Learned estimates of DFT results for materials that may not exist (not simulated directly):

[ML-HSE06 + spin-orbit coupling] ZnS/AlAsSb (Sb fraction 0.625) heterostructure, coherently strained to (001)-oriented InP (remark: this method failed a lab check): conduction band offset ΔEc (positive if lower in ZnS) = 0.49 eV
[ML-HSE06 + spin-orbit coupling] InGaAs (In fraction 0.9375)/Al0.0625Ga0.9375As0.75P0.25 heterostructure, coherently strained to (110)-oriented GaSb (remark: this method failed a lab check): conduction band offset ΔEc (positive if lower in In0.9375Ga0.0625As) = 0.10 eV
[ML-HSE06 + spin-orbit coupling] In0.3125Ga0.6875As0.8125P0.1875/InAsP (P fraction 0.6875) heterostructure, coherently strained to (001)-oriented In0.75Ga0.25As (remark: this method failed a lab check): conduction band offset ΔEc (positive if lower in In0.3125Ga0.6875As0.8125P0.1875) = 0.09 eV
[ML-HSE06 + spin-orbit coupling] Al0.125Ga0.875As0.375Sb0.625/Ge heterostructure, coherently strained to (110)-oriented GaAs (remark: this method failed a lab check): conduction band offset ΔEc (positive if lower in Al0.125Ga0.875As0.375Sb0.625) = 0.01 eV
[ML-HSE06 + spin-orbit coupling] In0.6875Al0.3125As/AlAs0.8125Sb0.1875 on InP(001) (remark: this method failed a lab check): conduction band offset ΔEc (positive if lower in In0.6875Al0.3125As) = 0.41 eV
[ML-HSE06 + spin-orbit coupling] InAsSb (Sb fraction 0.0625)/AlGaSb (Al fraction 0.875) heterostructure, coherently strained to (110)-oriented InAs (remark: this method failed a lab check): conduction band offset ΔEc (positive if lower in InAs0.9375Sb0.0625) = 1.32 eV
[ML-HSE06 + spin-orbit coupling] InGaAs (In fraction 0.6875)/Hg0.5Zn0.25Mg0.25Se heterostructure, coherently strained to (001)-oriented GaSb (remark: this method failed a lab check): conduction band offset ΔEc (positive if lower in In0.6875Ga0.3125As) = 0.12 eV
[ML-HSE06 + spin-orbit coupling] MgS/AlGaAs (Al fraction 0.5) heterostructure, coherently strained to (001)-oriented InP (remark: this method failed a lab check): conduction band offset ΔEc (positive if lower in MgS) = -0.32 eV
[ML-HSE06 + spin-orbit coupling] ZnCdSe (Zn fraction 0.125)/InGaAs (In fraction 0.875) heterostructure, coherently strained to (110)-oriented ZnTe (remark: this method failed a lab check): conduction band offset ΔEc (positive if lower in Zn0.125Cd0.875Se) = -0.35 eV
[ML-HSE06 + spin-orbit coupling] Ge/In0.3125Al0.6875As0.25P0.75 heterostructure, coherently strained to (110)-oriented InP (remark: this method failed a lab check): conduction band offset ΔEc (positive if lower in Ge) = 0.57 eV
[ML-HSE06 + spin-orbit coupling] HgMgSe (Hg fraction 0.25)/AlGaAs (Al fraction 0.75) heterostructure, coherently strained to (110)-oriented GaSb (remark: this method failed a lab check): conduction band offset ΔEc (positive if lower in Hg0.25Mg0.75Se) = 0.21 eV
[ML-HSE06 + spin-orbit coupling] InAlAs (In fraction 0.5)/In0.75Al0.25As0.5625P0.4375 heterostructure, coherently strained to (001)-oriented InP (remark: this method failed a lab check): conduction band offset ΔEc (positive if lower in In0.5Al0.5As) = -0.15 eV
[ML-HSE06 + spin-orbit coupling] Si0.625Ge0.25Sn0.125/SiGe (Ge fraction 0.3125) heterostructure, coherently strained to (110)-oriented Si0.95Ge0.05 (remark: this method failed a lab check): conduction band offset ΔEc (positive if lower in Si0.625Ge0.25Sn0.125) = 0.25 eV
[ML-HSE06 + spin-orbit coupling] In0.75Al0.1875Ga0.0625As0.75Sb0.25/In0.75Al0.25As0.75Sb0.25 on AlAs0.125Sb0.875(001) (remark: this method failed a lab check): conduction band offset ΔEc (positive if lower in In0.75Al0.1875Ga0.0625As0.75Sb0.25) = 0.08 eV
[ML-HSE06 + spin-orbit coupling] GaSb/In0.6875Ga0.3125As0.5625Sb0.4375 heterostructure, coherently strained to (001)-oriented InAs (remark: this method failed a lab check): conduction band offset ΔEc (positive if lower in GaSb) = -0.66 eV
[ML-HSE06 + spin-orbit coupling] In0.4375Ga0.5625As0.625P0.375/GaAs on GaAs(001) (remark: this method failed a lab check): conduction band offset ΔEc (positive if lower in In0.4375Ga0.5625As0.625P0.375) = 0.14 eV